Estimated by a model fitted to DFT

formula; functional; remark; work of separation [J/m²]
B (011̄2) (R3̄m) covered by SrZn₂P₂ (0001) (P3̄m1); estimated r2SCAN+rVV10; -; 2.12
film of NiAl (110) on NaCl (001); estimated r2SCAN+rVV10; this method failed a lab check: a work of adhesion's change between two substrates; 0.34
CuInSe₂ (101) (I4̄2d) covered by Po (100) (Pm3̄m); estimated r2SCAN+rVV10; this method failed a lab check: work of separation; 0.47
Pnma NiSi(111) on Fm-3m RbH(110); estimated r2SCAN+rVV10; this method failed a lab check: work of separation; 1.6
Im-3m Cr(100) on Fm-3m Pt(100); estimated r2SCAN+rVV10; -; 5.04
TlInS₂ (101̄0) (P6₃/mmc) covered by ThCu₂P₂ (101̄1) (P3̄m1); estimated r2SCAN+rVV10; -; 0.89
Cr₃Si (110) (Pm3̄n) covered by TiSi (001) (Pnma); estimated r2SCAN+rVV10; -; 4.55
Pm-3m LaMg(100) on Pmmn RuB2(001); estimated r2SCAN+rVV10; -; 3.19
4H SiC (101̄0) covered by Ag₂F (101̄0) (P3̄m1); estimated r2SCAN+rVV10; this method failed a lab check: work of separation; 2.79
NiGe (101) (Pnma) covered by Pt₃Ge₂ (100) (Pnma); estimated r2SCAN+rVV10; -; 3.55
Co₂Si (101) (Pnma) covered by TiH₂ (101) (I4/mmm); estimated r2SCAN+rVV10; -; 3.53
Cs₂O (0001) (R3̄m) covered by GaPO₄ (0001) (P3₁21); estimated r2SCAN+rVV10; -; 1.11
YPO₄ (100) (I4₁/amd) covered by Er (101̄1) (P6₃/mmc); estimated r2SCAN+rVV10; this method failed a lab check: work of separation; 1.69
YNiSb (110) (F4̄3m) covered by RuO₂ (100) (P4₂/mnm); estimated r2SCAN+rVV10; this method failed a lab check: work of separation; 2.91
Li (110) (Im3̄m) covered by LaCd (111) (Pm3̄m); estimated r2SCAN+rVV10; -; 1.33
P63/mmc CuS(0001) on R-3m PtCoO2(01-12); estimated r2SCAN+rVV10; -; 1.1
BiI₃ (0001) (R3̄) covered by Ir₃Si (110) (I4/mcm); estimated r2SCAN+rVV10; this method failed a lab check: work of separation; 1.24
P3121 IrGe4(10-11) on Cmcm BaPd(111); estimated r2SCAN+rVV10; -; 1.75
Fm-3m CoSi2(111) on C2/m In2Ge2O7(010); estimated r2SCAN+rVV10; this method failed a lab check: work of separation; 1.93
RbLuSe₂ (101̄4) (R3̄m) covered by ZnF₂ (100) (P4₂/mnm); estimated r2SCAN+rVV10; -; 0.83
film of Sn (100) on AlN (112̄0); estimated r2SCAN+rVV10; this method failed its lab check; 0.99
film of Hf (0001) on α-cristobalite-type SiO₂ (001); estimated r2SCAN+rVV10; this method failed a lab check: a work of adhesion's change between two substrates; 3.09
AgGaTe₂ (103) (I4̄2d) covered by Tc (0001) (P6₃/mmc); estimated r2SCAN+rVV10; this method failed a lab check: work of separation; 2.17
Fm-3m LaS(100) on I4/mmm TiAl3(001); estimated r2SCAN+rVV10; -; 1.6